Estimates, from a fitted model

Columns: ML-estimated H_V [gigapascals]; ML-estimated thermal conductivity [W/(cm K)]; ML-estimated bulk modulus B [gigapascals]; ML-estimated Debye θ [K]
K4DyNi5Ge26 is 4.33 0.101 62 270
TbTl9O6 is 1.44 0.0091 30 130
CeAuH4Ge2 is 3.07 0.059 54 260
VTe4 is 1.46 0.0331 37 160
S2MoC4 is 6.3 0.182 31 320
Tl3BiS3 is 0.486 0.00402 22 120
Li0.97Sc0.03Ca2InGe2 [Pnma] is 3.55 0.0148 50 310
HfNbCr is 5.8 0.148 160 280
ScVCo4 is 7.2 0.159 170 410
NiFe5Al6 is 6.1 0.107 160 570
Sm0.7Tm0.3 is 0.67 0.074 40 170
Nd3Cr5O12 is 14.0 0.0451 180 530
AuSbC is 5.6 0.068 58 210
LaTePd is 2.66 0.061 71 200
Al26In13Gd11 is 2.46 0.266 71 280
Al4SiGe4 is 4.57 0.0458 73 370
Ba2In2ZnO6 is 5.9 0.0267 110 330
AsRuSi is 10.4 0.098 160 440
ZrTiMoC3 is 25.1 0.178 250 740
ordered CuSn0.5Si0.5 is 4.56 0.62 100 300
Co3Ge4 is 7.3 0.126 150 380
Mo0.7Cr0.3N0.94 is 23.2 0.169 330 650
YRh2.85Ru0.15C0.444 is 5.7 0.167 190 330
Ni5Ga3Si2 is 4.64 0.238 160 350